Values estimated by a neural network for real and hypothetical materials.

compound  symmetry  case  theory  remark  result
junction between β-Al0.75Ga1.25O3 and β-Al1.5Ga0.5O3 grown on β-AlGaO3(010)  -  -  an ML model of a dielectric-dependent hybrid with spin–orbit coupling  this method failed a lab check  conduction band offset (β-Al1.5Ga0.5O3 relative to β-Al0.75Ga1.25O3) 0.74 eV
K2LiInAs2  Cmce  Fe replacing In (Fe_In)  ML-r²SCAN+rVV10 with HSE06 band edges  further charges may be stable  acceptor ionization energy (-/0) 1.00 eV
AgZn2InS4  I-42m  (001) surface, from the bulk band edges  ML-HSE06  -  valence band maximum below the vacuum level 6.11 eV
CuInSnS4  P4122  -  ML-r²SCAN+rVV10  -  hole effective mass mp* 1.40 m_e
In10SbAsP8  P-1  migration of the As interstitial, ion charge: 3, path: the easiest  ML-HSE06 on a learned potential's paths  -  migration barrier 0.79 eV
USi2H3W36C36  P-6m2  -  ML-r2SCAN  -  modulus of elasticity in shear 238 GPa
BaAl2O4  P63  -  ML-r²SCAN+rVV10  -  electron effective mass 0.46 m_e
NaTa3O8  P21/c  -  ML-r²SCAN, quasi-harmonic to first order  -  r2SCAN-calculated average linear thermal expansivity at room temperature 6.6 10⁻⁶/K
WP2  I4/mmm  P migration by the vacancy mechanism, path: the easiest  ML-r²SCAN on a learned potential's paths  -  migration barrier 0.88 eV
silicon(111) with a Hf3Rh5 overlayer, with interfacial Ca  -  -  ML-r2SCAN  -  interface energy E_int -0.15 J m⁻²
a-B22.6Bi21.7O34N21.7  -  -  ML-r2SCAN  a learned potential made the glass  total dielectric constant (electronic + ionic) 17.3
P21/m HfS3(001) on I-42d CuInSe2(103), fit 2  -  -  ML-r²SCAN+rVV10 with HSE06 band edges  -  valence band offset (HfS3 relative to CuInSe2) -1.05 eV